# Learned estimates of DFT results for known or invented materials (not simulated directly)

| compound | space group | method | plasma frequency [eV] |
|---|---|---|---|
| La6C2O3N | C2/m | ML-r2SCAN meta-GGA | 3.19 |
| TaCrSn2P2Pd18 | P-6 | ML-r2SCAN meta-GGA | 2.50 |
| Y2OsSe | Amm2 | ML-r2SCAN meta-GGA | 1.81 |
| GaPd4Ge3 | Pm | ML-r2SCAN meta-GGA | 4.87 |
| Pt3NbSc2 | Imma | ML-r2SCAN meta-GGA | 4.42 |
| CuPo | Cmcm | ML-r2SCAN meta-GGA | 5.71 |
| NbHf5AsSN2 | R3m | ML-r2SCAN meta-GGA | 2.66 |
| In5PtPdSr | Imm2 | ML-r2SCAN meta-GGA | 4.73 |